Estimated by a model fitted to DFT

YB₆(111) on LaCu₂(0001) by ML-predicted r2SCAN+rVV10 → work per unit area to separate the interface into two free surfaces 2.21 J m-2
CoSn₂(100) on Nb₅N₆(0001) by ML-predicted r2SCAN+rVV10 → work per unit area to separate the interface into two free surfaces 1.95 J m-2
I4/mmm In(101) on R32 Ni3S2(21-31) by ML-predicted r2SCAN+rVV10 → work per unit area to separate the interface into two free surfaces 1.04 J m-2
P-6m2 TaN(10-11) on I41/amd ZrSiO4(110) by ML-predicted r2SCAN+rVV10 (remark: this method failed a lab check: work of separation) → work per unit area to separate the interface into two free surfaces 2.16 J m-2